Output of a DFT surrogate for possibly hypothetical materials (not first-principles results)

ML-r²SCAN gives Cu12La in I4/mmm a plasma frequency of 4.5 eV.

ML-r²SCAN predicts that AuCa20N10Ru7Sb7 in Pmm2 has a plasma frequency of 2.3 eV.

ML-r²SCAN predicts that CoHf7N8W4 in P2_1/m has a plasma frequency of 2.9 eV.

ML-r²SCAN predicts that Ca4Ga6InTc in Cmmm has a plasma frequency of 2.9 eV.

ML-r²SCAN predicts that CoGa2La in Cmcm has a plasma frequency of 2.8 eV.

ML-r²SCAN, from the Fermi surface predicts that AgAl7Ba2 in P4mm has a mean plasma frequency of 3.7 eV.

ML-r²SCAN predicts that Ba4GdO12Pt3 in C2/m has a plasma frequency of 0.7 eV.

ML-r²SCAN predicts that NPdSn2V in P4/mmm has a plasma frequency of 3.5 eV.

ML-r²SCAN+rVV10 predicts that EuSe in Fm-3m has a plasma frequency of 1.1 eV.

ML-r²SCAN gives Sc9Co2Cu4TeO3 in Cmcm a plasma frequency of 1.9 eV.

ML-r²SCAN gives In7La2Mg12 in P-3 a plasma frequency of 3.2 eV.

ML-r²SCAN predicts that La2Sc3Sn2 in P4/mmm has a plasma frequency of 2.1 eV.

ML-r²SCAN predicts that CoFe3S4 in Pm has a plasma frequency of 0.6 eV.

ML-r²SCAN predicts that LiPbPd6 in P6_3/mmc has a plasma frequency of 3.6 eV.

ML-r²SCAN gives HfHgPd2 in P6_3/mmc a plasma frequency of 4.5 eV.

ML-r²SCAN predicts that Al2PdPt7ScY4 in P-1 has a plasma frequency of 3.1 eV.